## (001) CaCu₄O₃ surface (space group Pmma)
an ML model of the study of adsorption in HSE06+D4 (starting from r2SCAN's structures) results
ΔE_ads of S (HSE06-D4): -0.3 eV

## SmZnBN (space group P4/nmm)
ML-DFT (r2SCAN) results
G-modulus: 75 GPa

## TiCoSb (110)/YScO₃ (001) interface
ML-r2SCAN+rVV10 with HSE06 band edges results
ΔEv (film relative to the substrate): 3.0 eV

## Mg-Si-Ti-O glass (cation ratio Mg:Si:Ti = 66:27:7)
ML-DFT (r2SCAN) results
remark: a learned potential made the glass
predicted E_gap (incl. tail states): 3.5 eV